Predictions of a model fitted to DFT for possibly hypothetical materials (not first-principles results):

* Cd3ZnRu2O9 (C2/c), (010) surface, from the bulk band edges: ML-HSE06 ionization potential (IP) 6.7 eV
* monoclinic In5As3Se3(11-1) slab (Cm), from the bulk band edges: ML-r²SCAN+rVV10 ionization potential (IP) 5.5 eV
* orthorhombic La(SiN2)F(010) slab (Cmcm), from the bulk band edges: ML-HSE06 ionization potential (IP) 5.6 eV
* triclinic Sm4Ti3S12(001) slab (P-1), from the bulk band edges: ML-HSE06 (remark: 4f levels left out) ionization potential (IP) 6.3 eV
* orthorhombic Ba2CdAs2(100) slab (Pnma), from the bulk band edges: ML-HSE06 ionization potential (IP) 2.9 eV
* GeSbS (P-1), (120) surface, from the bulk band edges: ML-r2SCAN ionization potential (IP) 5.0 eV
* monoclinic RbNi2CoO6(11-2) slab (C2/m), from the bulk band edges: ML-r2SCAN ionization potential (IP) 5.8 eV
* trigonal Na8UMoC6O22(10-10) slab (P-3c1), from the bulk band edges: ML-r2SCAN ionization potential (IP) 4.9 eV
* monoclinic ScYSe3(001) slab (P21/m), from the bulk band edges: ML-HSE06 ionization potential (IP) 5.9 eV
* tetragonal BiCuCl4(101) slab (P4/mnc), from the bulk band edges: ML-HSE06 ionization potential (IP) 6.8 eV
* orthorhombic Bi2O3 (bismuth oxide) (Iba2), (010) face, from the bulk band edges: ML-r2SCAN ionization potential (IP) 5.5 eV
* monoclinic MnFeGe2O6(40-1) slab (C2/c), from the bulk band edges: ML-r²SCAN+U ionization potential (IP) 5.7 eV
* La2Hf2O7 (C2/m), (010) surface, from the bulk band edges: ML-r2SCAN ionization potential (IP) 5.4 eV
* orthorhombic Al2HfO5(110) slab (Cmc21), from the bulk band edges: ML-r2SCAN ionization potential (IP) 7.1 eV
* tetragonal K2MgBr4(001) slab (I4/mmm), from the bulk band edges: ML-HSE06 ionization potential (IP) 6.6 eV
* orthorhombic AgAsS(100) slab (Pnma), from the bulk band edges: ML-r2SCAN ionization potential (IP) 4.6 eV